Estimates, from a fitted model

# ML-estimated hardness [HV]; ML-estimated mean atomic volume [Å³]; ML-estimated shear modulus G [GPa]
Pt0.9Au0.1 131 15.15 68
SmCo2Si2 876 15.21 92
Al5O12Pr3 1539 11.54 98
Er4Zr4Tl2O17 1040 13.01 78
Mn3Mo 710 13.07 84
Hg3S2Cl1.96F0.04 49.7 25.3 10.0
Ti2Al0.93Sn0.07C 514 13.94 110
Se5In6 144 27.2 18.5
P-62m YMgRh 428 20.8 26.4
Ni0.98Fe0.02Sb0.77As0.18In0.05S 528 17.13 48.9
Cmmm Gd3Si7 521 18.53 53
MgRh2 332 15.32 52
Pnma BaF3 203 15.56 21.8
SiMo2 1265 14.34 126
Bi1.49Sb0.51Pt 508 24.6 39.5
FeMnNiPt 282 13.11 79
Pd2O 323 12.75 35.1
P21/m Ho3FeO6 911 13.09 70
K4P3Pt3S12 127 25.4 8.7
GeS3 113 24.6 10.6
HoHfTaNbMoC5 2081 12.08 167
NdMg0.99Li0.01Si2 574 20.6 56
Er3Fe5O12 1141 11.73 74
Cd6Zn3Si3P10 563 20.7 36.5